1. NaCl-type PaAs(100)/cubic Si(111) interface: ML-r2SCAN+rVV10 interfacial dipole -1.52 eV
2. rutile-type IrO2(110)/tetragonal NbP(001) interface: ML-r2SCAN+rVV10 Φ(IrO2) − Φ(NbP) 1.89 eV
3. Ag2Mg8P [Immm, no. 71]: ML-r²SCAN ⟨ε2^inter⟩ (800–2500 nm) 40.9
4. BiCaBaSbO6 [R3, no. 146]: ML-r²SCAN frequency of the highest polar LO mode 676 cm^-1
5. CaAuZnIn2 [Imm2]: ML-r²SCAN reflectance at a wavelength of 650 nm 63.9 %
6. Bi3Y3Ca2 [P6_3/mcm, no. 193]: ML-r2SCAN+rVV10 smallest eigenvalue of the unscreened plasma frequency tensor 1.50 eV
7. BaGeO3 [C2/c], Nd on Ba's site, in the growth that favours it most: ML-r2SCAN with HSE06 band edges (remark: further charges may be stable) ΔEf(q = +1) with the Fermi energy at the VBM -3.28 eV
8. Cd2BaO3 [Cmcm, no. 63]: ML-r²SCAN V/N 16.9 Å³ per atom
9. RuHg2F6 [P-1, no. 2]: ML-r²SCAN energy separation to the next valence band of the same spin 0.649 eV
10. YHf2As3 [Immm]: ML-r²SCAN elastic constant C44 59.7 GPa
11. MoZrSi [P-62m, no. 189]: ML-r²SCAN wavelength of the reflectance dip 492 nm
12. AuRh3Zr2 [P-3m1, no. 164]: ML-r²SCAN V/N 16.7 Å³ per atom